Formula & Space group & Theory & Estimated E$_{g}$ [eV] \\
\hline
CuY$_{6}$Se$_{8}$S$_{6}$ & P2/c & ML-hybrid DFT (HSE06) & 0.31 \\
SrScCuSe2S & Cmcm & ML-hybrid DFT (HSE06) & 1.61 \\
SnCa$_{3}$S$_{4}$ & P$\bar{1}$ & ML-hybrid DFT (HSE06) & 1.94 \\
PtGa$_{3}$I$_{7}$ & P6$_{3}$mc & ML-hybrid DFT (HSE06) & 2.16 \\